At the ML-hybrid DFT (HSE06) level, the (001) surface plane of K2Cu2SnO4 (potassium copper tin oxide) in C2/c, #15 (from the bulk band edges) shows an ionisation energy of 4.02 eV.
According to ML-DFT (r2SCAN), glassy Co-Zr-Y (21 at.% Zr and 18 at.% Y, balance Co) (remark: a learned potential made the glass) has a mass per unit volume of 7.09 g/cc.
According to ML-hybrid DFT (HSE06), Te-Ge-Ga glass (24 at.% Ge and 20 at.% Ga, balance Te) (remark: a learned potential made the glass) has an estimated electronic gap not counting tail states of 1.46 eV.
According to ML-DFT (r2SCAN), the (10-1) surface plane of Ni5O6 (nickel oxide) in C2/m, #12 has an E_ads(H) from r2SCAN of -0.90 eV.
At the ML-hybrid DFT (HSE06) level, Y11OsF36 (yttrium osmium fluoride) in P1, #1 shows a high-frequency relative permittivity of 2.52.
According to ML-DFT (r2SCAN), AlNaAs2O7 (001) in P2_1/c, #14 has a specific surface energy of 0.86 J m-2.
At the ML-r2SCAN with HSE06 band edges level, a Mg-for-Sc substitution (MgSc) in ordered Sc2Te0.5S2.5 in C2/m, #12 (optimal growth conditions for forming the defect) (remark: further charges may be stable) shows a formation energy (E_F = E_g/2) of 0.57 eV.
At the ML-r2SCAN+U level, KMnCr2O8 (potassium manganese chromium oxide) in P-1, #2 (remark: without LO-TO splitting) shows a maximum zone-center phonon frequency (no LO-TO splitting) of 978 cm⁻¹.
According to ML-DFT (r2SCAN), the interchange of one Pt atom and one C atom in AgBTePt6C in P3m1, #156 (charge: 0) has a ΔE for site exchange of a nearby atom pair of 1.95 eV.
According to ML-r2SCAN with hybrid band edges, amorphous BeTiO3 on a GaN substrate (remark: a learned potential made the glass; this method failed a lab check) has a conduction band discontinuity ΔE_c (positive if higher in BeTiO3) of 0.91 eV.
At the ML-hybrid DFT (HSE06) level, YSO3 in C2/m shows an estimated VBM–CBM gap of 4.33 eV.
According to ML-r2SCAN, quasi-harmonic to first order, Mn6In2C (manganese indium carbide) in Fm-3m, #225 has a r2SCAN-calculated average linear thermal expansivity at room temperature of 13.7 ppm/K.
At the ML-r2SCAN+rVV10 level, HfSe2 monolayer/Au(110) shows a work of separation without relaxation of 0.74 J m-2.
According to ML-DFT (r2SCAN), AlZr4Nd3PC3 (211) in Pm-3m, #221 has a specific surface energy of 1.49 J m-2.
At the ML-DFT (r2SCAN) level, LaNiGaGe2 (lanthanum nickel gallium germanide) in P3m1, #156 shows a plasma energy of 3.70 eV.
According to ML-r2SCAN+rVV10, a film of Sb(0001) on RuO2(101) (remark: this method failed a lab check) has an ideal work of separation (W_sep) of 0.79 J m-2.
At the ML-hybrid DFT (HSE06) level, ZnP8S in P2_1/m, #11 shows an estimated VBM–CBM gap of 1.24 eV.
At the ML-r2SCAN+rVV10 level, the Sr-Ca-Pd-Al compound SrCaPdAl in R3m, #160 shows a bulk modulus K of 25.3 GPa.
According to ML-DFT (r2SCAN), the (010) surface plane of Mn-Cu-Ir compound Mn13Cu13Ir4 in Cm, #8 has a work function of 4.44 eV.
At the ML-r2SCAN+rVV10 level, the (13-2) surface of Ta2PdSe2S4 in C2/m shows a work function of 5.57 eV.
At the ML-hybrid DFT (HSE06) level, RbTe2HI2Cl in Cmcm, #63 shows an estimated VBM–CBM gap of 0.04 eV.
According to ML-r2SCAN with HSE06 band edges, a H interstitial defect (H_{i}) in Ca2TiO4 (calcium titanium oxide) in Pnma, #62 (optimal growth conditions for forming the defect) (remark: further charges may be stable) has a formation energy (E_F = E_g/2) of 0.90 eV.
At the ML-r2SCAN with HSE06 band edges level, a Ni4B3/Ge(001) Schottky junction (remark: this method failed a lab check) shows an n-SBH of 0.56 eV.
At the ML-DFT (r2SCAN) level, MnAu4Pd3 in P4/mmm shows a shear elastic modulus of 39.2 GPa.